junction between ZnO and Ga0.8125Al0.1875N grown on GaN(0001); ML-HSE06 with spin–orbit coupling (remark: this method failed a lab check); hole barrier from the first layer into the second 0.23 eV
In0.125Al0.6875Ga0.1875N/AlN on ZnO(0001); ML-HSE06 with spin–orbit coupling (remark: this method failed a lab check); hole barrier from the first layer into the second 0.11 eV